Estimated by a model fitted to DFT

{"compound": "4H-SiC", "system": "Be_Si-K_C pair", "method": "surrogate HSE06", "binding energy for all-neutral constituents [eV]": 4.73}